Machine-learning estimates, not calculations

Task: estimate the ML-predicted hybrid DFT (HSE06) result for a hafnium atom occupying a gallium lattice site neighboring a gallium-site vacancy (HfGa–VGa) in GaN (remark: shallow levels aren't counted).
Answer: transition level above valence band (-1/-2) 1.83 eV

Task: estimate the ML-estimated hybrid DFT (HSE06) result for a carbon atom occupying an oxygen lattice site neighboring a niobium atom occupying an indium lattice site (CO–NbIn) in c-In₂O₃ (remark: shallow levels aren't counted).
Answer: transition level below conduction band (+4/+2) 0.76 eV

Task: estimate the surrogate hybrid DFT (HSE06) result for a carbon atom occupying a nitrogen lattice site neighboring a potassium atom occupying a silicon lattice site (CN–KSi) in beta-Si₃N₄ (remark: shallow levels aren't counted).
Answer: transition level above valence band (+3/+2) 0.21 eV

Q: What does ML-hybrid DFT (HSE06) give for interstitial niobium (Nbᵢ) diffusion in bixbyite Y₂O₃ [Ia3̄] (q=+3)?
A: The migration barrier is 2.16 eV.

Q: What does ML-estimated hybrid DFT (HSE06) give for an arsenic atom occupying an oxygen lattice site neighboring a fluorine interstitial (As_O–Fᵢ) in anatase TiO₂ [I4₁/amd] (remark: shallow levels aren't counted)?
A: The transition level above valence band (0/-2) is 2.72 eV.

Q: What does ML-hybrid DFT (HSE06) give for an aluminum atom occupying a hafnium lattice site neighboring a strontium atom occupying a hafnium lattice site (AlHf–SrHf) in HfZrO₄ [Pc] (ordered alloy)?
A: The binding energy (positive if they attract) (Al_Hf(-1) + Sr_Hf(0) → Al_Hf–Sr_Hf(-1)) is 1.43 eV.

Task: estimate the ML-estimated hybrid DFT (HSE06) result for a copper interstitial neighboring a copper interstitial (Cuᵢ–Cuᵢ) in baddeleyite-type HfO₂.
Answer: binding energy (positive if they attract) (Cu_i(-1) + Cu_i(+1) → Cu_i–Cu_i(0)) 1.02 eV

Q: What does estimated hybrid DFT (HSE06) give for an indium atom occupying a tin lattice site neighboring a molybdenum atom occupying a tin lattice site (InSn–MoSn) in alpha-SnO [P4/nmm]?
A: The binding energy (positive if they attract) (Fermi level at mid-gap) is 0.48 eV.

Q: What does ML-estimated hybrid DFT (HSE06) give for a scandium atom occupying an aluminum lattice site neighboring a carbon interstitial (Sc_Al–Cᵢ) in alpha-Al₂O₃?
A: The binding energy (positive if they attract) (Sc_Al(0) + C_i(+2) → Sc_Al–C_i(+2)) is 0.53 eV.

Task: estimate the ML-predicted hybrid DFT (HSE06) result for F on As's site next to Hf on Ga's site in zinc-blende GaAs [F-43m].
Answer: binding energy (positive if they attract) (F_As(-2) + Hf_Ga(+1) → F_As–Hf_Ga(-1)) 1.59 eV

Task: estimate the surrogate DFT (r2SCAN) result for diffusion of the Re_Ga-V_Ga complex in β-Ga₂O₃ [C2/m] (q=-2).
Answer: migration barrier 2.81 eV

Task: estimate the ML-estimated hybrid DFT (HSE06) result for a substitutional silver dopant neighboring a copper interstitial (Ag_Si–Cuᵢ) in Si.
Answer: binding energy (positive if they attract) (Ag_Si(-1) + Cu_i(+1) → Ag_Si–Cu_i(0)) 0.99 eV